Task: estimate the ML-DFT (r2SCAN) result for SnTaO3N (Cm, #8) (remark: without LO-TO splitting).
Answer: highest optical phonon frequency at Γ 911 cm⁻¹

Task: estimate the ML-DFT (r2SCAN) result for Sc2CdO4 (P4/mmm) (remark: without LO-TO splitting).
Answer: highest optical phonon frequency at Γ 636 cm⁻¹

Task: estimate the ML-DFT (r2SCAN) result for beryllium imide (P6/m, #175) (remark: without LO-TO splitting).
Answer: highest optical phonon frequency at Γ 3455 cm⁻¹

Task: estimate the ML-r²SCAN+rVV10 result for FeInSe2 (R3m, #160) (remark: without LO-TO splitting).
Answer: highest optical phonon frequency at Γ 260 cm⁻¹

Task: estimate the ML-DFT (r2SCAN) result for CdRuSi (Pnma) (remark: without LO-TO splitting).
Answer: highest optical phonon frequency at Γ 402 cm⁻¹

Q: What does ML-DFT (r2SCAN) give for Sr3ZrCu7O8 (I-4m2, #119) (remark: without LO-TO splitting)?
A: The highest optical phonon frequency at Γ is 720 cm⁻¹.

Task: estimate the ML-r²SCAN+U result for Zn2VO3(PO4) (C2) (remark: without LO-TO splitting).
Answer: highest optical phonon frequency at Γ 1071 cm⁻¹

Q: What does ML-DFT (r2SCAN) give for KIn3S5 (P-1, #2) (remark: without LO-TO splitting)?
A: The highest optical phonon frequency at Γ is 348 cm⁻¹.

Task: estimate the ML-r²SCAN+rVV10 result for Na6Pb3P4S16 (P-1) (remark: without LO-TO splitting).
Answer: highest optical phonon frequency at Γ 584 cm⁻¹

Task: estimate the ML-DFT (r2SCAN) result for MnW3 (Fm-3m, #225) (remark: without LO-TO splitting).
Answer: highest optical phonon frequency at Γ 243 cm⁻¹

Task: estimate the ML-DFT (r2SCAN) result for Mn5SiSe8 (F-43m, #216) (remark: without LO-TO splitting).
Answer: highest optical phonon frequency at Γ 315 cm⁻¹

Task: estimate the ML-DFT (r2SCAN) result for K3Sc(AsO4)2 (P-3, #147) (remark: without LO-TO splitting).
Answer: highest optical phonon frequency at Γ 926 cm⁻¹